Surrogate-model predictions

| Crystal | Space group | Case | Theory | Remark | Result |
|---|---|---|---|---|---|
| 3C-SiC | - | nearest-neighbor pair of Te substituting for Si and substitutional P on the Si sublattice | surrogate HSE06 | shallow levels aren't counted | +2/+1 thermodynamic level (from VBM) 1.96 eV |
| HfO2 | Pca21 | Cr(i) in the +2 charge state, polar orthorhombic | ML-r2SCAN | - | migration barrier 2.37 eV |